| crystal | space group | system | functional | energy of hydrogen adsorption with the Heyd–Scuseria–Ernzerhof (HSE06) functional [eV] |
|---|---|---|---|---|
| Cu1 Ni3 Zn4 | #139 | (1 0 1)-oriented surface | an ML model of the study of adsorption in HSE06 (starting from r2SCAN's structures) | -0.6 |